Predictions of a model fitted to DFT for known or invented materials (not calculations).

Calculations on Ca5Tb4Zr7Ge24 in P6/mmm with ML-r2SCAN yield a specific heat at constant volume at 298 K of 0.29 J/(g K).
Calculations on Rb6AlNi9Bi3Te18 in R3 with ML-r²SCAN+rVV10 yield a specific heat at constant volume at 298 K of 0.22 J/(g K).
Calculations on Li2CdSnTe4 in I-42m with ML-r²SCAN+rVV10 yield a specific heat at constant volume at 298 K of 0.25 J/(g K).
Calculations on MnMo2Se4 in C2/m with ML-r2SCAN yield a specific heat at constant volume at 298 K of 0.29 J/(g K).